## HgSnS₂(0 1 0) surface [P2₁/c, monoclinic], from the bulk band edges
ML-r²SCAN+rVV10 results
ionization energy: 5.45 eV

## NaCdAlF6 [P6322], (10-12) surface, from the bulk band edges
ML-HSE06 results
ionization energy: 10.82 eV